## TaV₃O₁₀ (P1, No. 1)
ML-r2SCAN+U results
CBM effective mass: 1.7 m0

## Pnma Pt3Ge2(100) on P-4m2 AlInAs2(100) [zincblende (110)]
ML-r2SCAN+rVV10 with HSE06 band edges results
remark: this method failed a lab check
electron barrier height: 0.8 eV

## CrVO₂ClF (I4/m, No. 87)
ML-HSE results
high-frequency relative permittivity: 3.7

## Tl₂SrF₈ (C2/m, No. 12)
ML-r²SCAN results
predicted E_gap: 3.0 eV

## Cs₃TiF₆ (Immm, No. 71)
ML-HSE results
high-frequency relative permittivity: 2.2

## Ba₉Ge₇S₂₁O (C2/c, No. 15), vacancy-mediated Ba self-diffusion, ion charge: 2, path: the easiest
ML-r2SCAN on a learned potential's paths results
migration energy ΔE_m: 1.1 eV

## Ni₃P(100) [I-4] deposited on CaO(100) [Fm-3m]
ML-r2SCAN+rVV10 with HSE06 band edges results
remark: this method failed a lab check
electron barrier height: 2.3 eV

## Mg(10-10) [P6₃/mmc] deposited on MgCN₂(01-12) [R-3m]
ML-r2SCAN+rVV10 with HSE06 band edges results
remark: this method failed a lab check
electron barrier height: 1.8 eV

## SnF₄(001) [I4/mmm] on CuGaS₂(101) [I-42d]
ML-r2SCAN+rVV10 with HSE06 band edges results
band offset VBM(film) − VBM(substrate): -4.9 eV

## BaMg5Cu2 (Immm)
ML-r²SCAN results
Drude plasma frequency: 5.1 eV

## Zr₂Cu contact to BeTe(110)
ML-r2SCAN with HSE06 band edges results
remark: this method failed a lab check
electron barrier height: 1.3 eV

## RhBi₂ (Pnnm, No. 58)
ML-r²SCAN results
electrical resistivity at 300 K: 28 μΩ-cm

## C(0001) [P6₃/mmc] deposited on Ar(110) [Fm-3m]
ML-r2SCAN+rVV10 with HSE06 band edges results
remark: this method failed a lab check
electron barrier height: 3.8 eV

## non-crystalline germanium-arsenic-antimony-tellurium (22 at.% Ge, 10 at.% As, 6 at.% Sb and 62 at.% Te)
ML-r2SCAN+rVV10 results
remark: a learned potential made the glass
mass density: 5.4 g/cm^3

## non-crystalline Ga₁₆.₄Si₉.₁Ge₈.₄In₂.₆O₆₃.₅
ML-r²SCAN results
remark: a learned potential made the glass
low-frequency dielectric constant: 8

## AgNdPdO₃ (Pmm2, No. 25)
ML-r²SCAN results
isotropic average of the lattice thermal conductivity tensor at 300 K without isotopic disorder (phonon Boltzmann equation, r2SCAN meta-GGA): 6 W/m·K